Predictions of a model fitted to DFT for possibly hypothetical materials (not first-principles results).

[ML-r2SCAN] NbZn3/Cd2SeTe(001) interface: interface energy = 0.80 J/m²
[ML-GW (G0W0@r2SCAN)] Ag47InS12O12 [Cc, monoclinic]: estimated band gap = 1.09 eV
[ML-r2SCAN] zirconium [P63/mmc, hexagonal], dilute Al impurity: heat of solution from its element = -0.83 eV
[ML-r2SCAN with HSE06 band edges] HfSi2/Ge(001) interface (remark: this method failed a lab check): electron barrier = 0.49 eV
[ML-r2SCAN] Zn4Cu3NiY2 [P-4m2, tetragonal]: bulk modulus = 100 GPa
[ML-PBEsol] InRhCa2Sr(2 1 2) [P4/mmm, tetragonal]: work function = 2.80 eV
[ML-r2SCAN] Pd5ZnAl6 [P2/m]: estimated band gap = 0.00 eV
[ML-r2SCAN] SrCaHf3Ag8Pt3 [P4/mmm]: plasma frequency = 3.66 eV